Estimates for ideal, clean interfaces

ML-predicted r²SCAN+rVV10 predicts that Dy$_2$O$_2$Te(102) deposited on MoO$_3$(100) has a work of separation of 0.91 J/m².
ML-predicted r²SCAN+rVV10 predicts that Nb$_5$Te$_4$(110) deposited on SrIn$_2$P$_2$(0001) (remark: this method failed a lab check: work of separation) has a work of separation of 1.02 J/m².
ML-predicted r²SCAN+rVV10 predicts that NiSb$_2$(010) deposited on As$_2$Se$_3$(010) (remark: this method failed a lab check: work of separation) has a work of separation of 0.33 J/m².
ML-predicted r²SCAN+rVV10 predicts that VN(100) deposited on RuAl(110) has a work of separation of 2.89 J/m².
ML-predicted r²SCAN+rVV10 predicts that OsB$_2$(210) with an Al(111) overlayer (remark: this method has passed no lab check, and failed one on pairs that react) has a work of separation of 2.62 J/m².
ML-predicted r²SCAN+rVV10 gives Fm-3m CoSi2(110) on I4/mcm CoSn2(100) a work of separation of 1.75 J/m².
ML-predicted r²SCAN+rVV10 predicts that Nb$_2$GaC(0001) deposited on Rh(110) has a work of separation of 6.01 J/m².
ML-predicted r²SCAN+rVV10 predicts that NaTmS$_2$(10$\bar{1}$4) deposited on Ag$_2$SO$_4$(011) has a work of separation of 1.05 J/m².
ML-predicted r²SCAN+rVV10 predicts that Pnma Ni2Si(101) on Ibam V6Si5(011) has a work of separation of 3.93 J/m².
ML-predicted r²SCAN+rVV10 predicts that Sr$_2$Sn(001) deposited on CaS(100) has a work of separation of 0.59 J/m².
ML-predicted r²SCAN+rVV10 predicts that Ta$_2$Se$_3$(10$\bar{1}$) deposited on MgAu(100) has a work of separation of 1.22 J/m².
ML-predicted r²SCAN+rVV10 gives HfB$_2$(0001) deposited on ThN(100) a work of separation of 3.73 J/m².
ML-predicted r²SCAN+rVV10 gives La$_2$SiO$_5$(100) with a CuPd(110) overlayer (remark: this method failed a lab check: a work of adhesion's change between two substrates) a work of separation of 1.1 J/m².
ML-predicted r²SCAN+rVV10 predicts that Li(100) deposited on RbHoS$_2$(0001) (remark: this method failed a lab check: work of separation) has a work of separation of 0.21 J/m².
ML-predicted r²SCAN+rVV10 gives Im-3m Na(100) on Fd-3m SrPd2(100) a work of separation of 1.19 J/m².
ML-predicted r²SCAN+rVV10 predicts that Al(110) deposited on Y$_5$Si$_3$(10$\bar{1}$0) has a work of separation of 2.18 J/m².